{"formula": "CsZnCuSn2F14", "sg": "P312", "xc": "ML-rev-vdW-DF2", "predicted band-gap energy [eV]": 1.44}